# Values estimated by a neural network (not simulated directly)

We ran ML-DFT (r2SCAN) on MnCoSrN$_2$ [P2/c] and found that its resistivity ρ at 300 K is 72 μΩ·cm.

When ZnPdAs [F$\bar{4}$3m] is calculated with ML-DFT (r2SCAN), the resistivity ρ at 300 K is 35 μΩ·cm.

When BaCaLa2In4 [R-3m] is calculated with ML-DFT (r2SCAN), the resistivity ρ at 300 K is 59 μΩ·cm.

When TlMnTe2 [I-4m2] is calculated with ML-DFT (r2SCAN), the resistivity ρ at 300 K is 80 μΩ·cm.

When Ba9Li2Zn6Bi6C12 [Pmmm] is calculated with ML-DFT (r2SCAN), the resistivity ρ at 300 K is 41 μΩ·cm.

We ran ML-DFT (PBEsol) on Pt$_2$Y [Imma] and found that its resistivity ρ at 300 K is 32 μΩ·cm.

When NiNbN$_2$ [P4/nmm] is calculated with ML-DFT (r2SCAN), the resistivity ρ at 300 K is 50 μΩ·cm.

We ran ML-DFT (r2SCAN) on Be9V4Co4Si8Ru27 [Cmmm] and found that its resistivity ρ at 300 K is 26 μΩ·cm.